Approximate values: calculated results with some random noise added.

Evaluating the segregation energy (from the interior of In0.25Ga0.75N) for substitutional Bi on the N site at the In0.25Ga0.75N/GaN(0001) interface (0.95 x 10^14 cm^-2) with approximate r2SCAN gives about 0.07 eV.
The approximate HSE06 prediction for the segregation energy (from the interior of GaAs) of the In0.5Ga0.5P/GaAs(001) heterojunction with an interfacial H interstitial (1.56 x 10^14 cm^-2) is -0.23 eV.
What does approximate r2SCAN give for the segregation energy (from the interior of Si) of the Ge/Si(110) heterojunction with Cl incorporated interstitially at the interface (1.59 x 10^14 cm^-2) (remark: another sort of site lies lower)? -0.1 eV.
The approximate r2SCAN data give the segregation energy (from the interior of GaN) for Se in place of N at the interface of In0.25Ga0.75N on GaN(0001) (0.95×10¹⁴ per cm²) as -0.7 eV.
The predicted segregation energy (from the interior of Si0.75Ge0.25) for substitutional Bi on Ge or Si sites at the Si0.75Ge0.25/Si(110) interface (1.19 x 10^14 cm^-2) (remark: the alloy is an ordered stand-in), using approximate HSE06, is about 0.04 eV.
Within the approximate HSE06 approximation, the segregation energy (from the interior of Ge) for Ge on (111) Si with C substitution for either Ge or Si at the interface (1.95 x 10^14 cm^-2) takes the value about -0.2 eV.
Note that the approximate HSE06 segregation energy (from the interior of GaAs) for substitutional P on the As site at the Al0.25Ga0.75As/GaAs(001) interface (1.56 x 10^14 cm^-2) is about -0.05 eV.
